Within ML-r²SCAN+rVV10 with HSE06 band edges, I4/mmm Mn2Au(001) on R-3m Sb2Te2Se(0001) (remark: this method failed a lab check) is found to have a Schottky barrier Φ<sub>n</sub> of -0.3 eV.